A fitted model's guesses

When LaOs2 on AlGaN2(000-1) is calculated with ML-r²SCAN with HSE06 band edges (remark: this method failed a lab check), the Ec − EF at the interface is 2.44 eV.
We ran ML-r²SCAN, quasi-harmonic to first order on ThGe2La2 [I4/mmm] and found that its αV/3 at 300 K (r2SCAN) is 10.0 10⁻⁶/K.
When a (110)-oriented Al3 In1 Se8 Zn2 surface [P-4] (from the bulk band edges) is calculated with ML-HSE06 hybrid DFT, the valence band maximum below the vacuum level is 6.90 eV.
We ran ML-r2SCAN meta-GGA on Sr dissolved in Co at 550 K and found that its grain boundary segregation free energy is -2.00 eV.
We ran ML-r2SCAN meta-GGA on RbTaSi3O9 [C2/c] and found that its average electron effective mass is 3.5 m_e.
When Rb1 Te5 Tl6 [R-3c] is calculated with ML-r²SCAN+D4, the bulk elastic modulus is 25.6 GPa.
When amorphous Sc0.7Sn0.3O0.82N0.35 on GaN is calculated with ML-r²SCAN with hybrid band edges (remark: a learned potential made the glass; this method failed a lab check), the conduction band discontinuity ΔEc (positive if higher in the insulator) is 0.25 eV.
When glassy Sn0.57Ga0.24Ag0.19 is calculated with ML-r²SCAN+rVV10 (remark: a learned potential made the glass), the mass density (ρ) is 6.57 g/cm^3.